Zr2Ni2As3 (space group No. 12) by ML-r2SCAN => reflectance at a wavelength of 633 nm 49 %
YThGe2 (space group Cmcm) by ML-r2SCAN => reflectance at a wavelength of 633 nm 47 %
VMn5Co2 (space group No. 139) by ML-r2SCAN => reflectance at a wavelength of 633 nm 55 %
MnScS2 (space group No. 156) by ML-r2SCAN+rVV10 => reflectance at a wavelength of 633 nm 30 %
SrScZn17Ga2Co8 (space group Fmm2) by ML-r2SCAN => reflectance at a wavelength of 633 nm 59 %
Sc10Nb4Al4Ga2W5 (space group No. 38) by ML-r2SCAN => reflectance at a wavelength of 633 nm 57 %
Hf4Ru3Ir (space group No. 139) by ML-r2SCAN => reflectance at a wavelength of 633 nm 49 %
EuSePb (space group No. 194) by ML-r2SCAN+rVV10 => reflectance at a wavelength of 633 nm 34 %
Fe4NiAu (space group No. 123) by ML-r2SCAN => reflectance at a wavelength of 633 nm 60 %
Mn3Ge16Mo2Rh9 (space group No. 160) by ML-r2SCAN => reflectance at a wavelength of 633 nm 50 %
Fe4Co6Ir2W (space group No. 87) by ML-r2SCAN => reflectance at a wavelength of 633 nm 60 %
Sc3AuAl3Ga2 (space group No. 189) by ML-r2SCAN => reflectance at a wavelength of 633 nm 55 %
TiS (titanium monosulphide) (space group No. 187) by ML-r2SCAN => reflectance at a wavelength of 633 nm 52 %
Cr3Ni6Ga (space group No. 129) by ML-r2SCAN => reflectance at a wavelength of 633 nm 61 %
Au2SnP (space group Pbcm) by ML-r2SCAN => reflectance at a wavelength of 633 nm 64 %
Rb5La6MgS12 (space group No. 164) by ML-r2SCAN+rVV10 => reflectance at a wavelength of 633 nm 13 %